Values estimated by a neural network for materials that may not exist (not simulated directly):

[ML-r2SCAN with hybrid band edges] amorphous Gd0.8Si0.2O1.37N0.15 on Si (remark: a learned potential made the glass; this method failed a lab check): electron barrier height = 1.79 eV
[ML-r2SCAN with hybrid band edges] amorphous SrO on top of 1L MoS₂ (remark: a learned potential made the glass; this method failed a lab check): electron barrier height = 2.73 eV
[ML-r2SCAN with hybrid band edges] amorphous Nd₂Zr₂O₇ on top of 1L MoS₂ (remark: a learned potential made the glass; this method failed a lab check; 4f levels left out): electron barrier height = 3.16 eV
[ML-r2SCAN with hybrid band edges] amorphous Ga₀.₆Al₀.₄O₁.₂₉N₀.₁₄ on top of 4H-SiC (remark: a learned potential made the glass; this method failed a lab check): electron barrier height = -0.53 eV
[ML-r2SCAN with hybrid band edges] amorphous La₀.₅Si₀.₅O₁.₂₇N₀.₃₂ on top of Ga₂AsP (remark: a learned potential made the glass; this method failed a lab check): electron barrier height = 1.98 eV
[ML-r2SCAN with hybrid band edges] amorphous Tm₀.₉Ta₀.₁O₁.₆ on top of Ge (remark: a learned potential made the glass; this method failed a lab check; 4f levels left out): electron barrier height = 2.75 eV
[ML-r2SCAN with hybrid band edges] amorphous SrO on top of Si₃Ge (remark: a learned potential made the glass; this method failed a lab check): electron barrier height = 0.94 eV
[ML-r2SCAN with hybrid band edges] amorphous Hf₀.₇Sr₀.₃O₁.₇ on top of InGaAs₂ (remark: a learned potential made the glass; this method failed a lab check): electron barrier height = 2.91 eV
[ML-r2SCAN with hybrid band edges] amorphous Zn₀.₉Ga₀.₁O₁.₀₅ on top of GaN (remark: a learned potential made the glass; this method failed a lab check): electron barrier height = -0.58 eV
[ML-r2SCAN with hybrid band edges] amorphous Ta₀.₇Al₀.₃O₂.₂ on top of InAs (remark: a learned potential made the glass; this method failed a lab check): electron barrier height = 2.90 eV
[ML-r2SCAN with hybrid band edges] amorphous Zn₀.₉Hf₀.₁O₁.₁ on top of 1L MoTe₂ (remark: a learned potential made the glass; this method failed a lab check): electron barrier height = 0.27 eV
[ML-r2SCAN with hybrid band edges] amorphous Al₀.₇Mg₀.₃O₁.₆₅ on top of GaN (remark: a learned potential made the glass; this method failed a lab check): electron barrier height = 2.37 eV